# Learned estimates of DFT results (not simulated directly)

Crystal  Functional  Remark  Hole barrier from the first layer into the second [eV]
MgS/Al0.6875Ga0.3125As0.6875Sb0.3125 on GaSb(001)  ML-HSE06 + SOC  this method failed a lab check  -2.18
junction between Ge₁₋ₓSnₓ (x = 0.0625) and AlAs, coherently strained to (001)-oriented Ge₀.₉₆₈₇₅Sn₀.₀₃₁₂₅  ML-HSE06 + SOC  this method failed a lab check  1.29
In0.1875Al0.25Ga0.5625As/Al0.625Ga0.375As on GaAs(110)  ML-HSE06 + SOC  this method failed a lab check  0.32
In0.25Ga0.75As0.3125Sb0.6875/GaAs0.25Sb0.75 on ZnTe(110)  ML-HSE06 + SOC  this method failed a lab check  -0.05